Surrogate-model predictions for known or invented materials:

With ML-r²SCAN+rVV10, we obtain for monoclinic ZnAlAsTe (space group Cc, no. 9) (temperature: 300) a κL (avg., isotopically pure, 300 K, r2SCAN-BTE) of 15.6 W m⁻¹ K⁻¹.
With ML-r²SCAN, we obtain for monoclinic K4Na2TeO6 (space group P21/c, no. 14) a κL (avg., isotopically pure, 300 K, r2SCAN-BTE) of 1.38 W m⁻¹ K⁻¹.
Calculations on Cd2Nb2O7 (space group P-1) (at 300 K) with ML-r²SCAN yield a kL (no isotope scattering) of 2.07 W m⁻¹ K⁻¹.
Calculations on orthorhombic Ca5Bi6O8Br12 (space group Immm, no. 71) with ML-r²SCAN yield a κL (avg., isotopically pure, 300 K, r2SCAN-BTE) of 0.98 W m⁻¹ K⁻¹.
Calculations on cubic InAl3P4 (space group P-43m, no. 215) (at 300 K) with ML-r²SCAN yield a kL (no isotope scattering) of 36 W m⁻¹ K⁻¹.
With ML-r²SCAN, we obtain for Y12Ho3FeO24 (space group C2) (temperature: 300) a κL (avg., isotopically pure, 300 K, r2SCAN-BTE) of 9.4 W m⁻¹ K⁻¹.
With ML-r²SCAN, we obtain for tetragonal RaSrF4 (space group I41/amd, no. 141) (at 300 K) a kL (no isotope scattering) of 4.0 W m⁻¹ K⁻¹.
Calculations on monoclinic CsNaV2O6 (space group C2/c, no. 15) (at 300 K) with ML-r²SCAN yield a kL (no isotope scattering) of 1.24 W m⁻¹ K⁻¹.
Calculations on monoclinic C10H10F4N3NbO (space group Cc, no. 9) (at 300 K) with ML-r²SCAN+rVV10 yield a kL (no isotope scattering) of 1.22 W m⁻¹ K⁻¹.
Calculations on rhombohedral K3Ag3P2 (space group R-3m, no. 166) (at 300 K) with ML-r²SCAN+rVV10 yield a kL (no isotope scattering) of 1.18 W m⁻¹ K⁻¹.
With ML-r²SCAN+U, we obtain for rhombohedral PbFe3(PO4)(GeO4)(OH)6 (space group R3m, no. 160) (at 300 K) a kL (no isotope scattering) of 1.69 W m⁻¹ K⁻¹.
With ML-r²SCAN+U, we obtain for triclinic CuNiHfO4 (space group P-1, no. 2) (at 300 K) a kL (no isotope scattering) of 7.2 W m⁻¹ K⁻¹.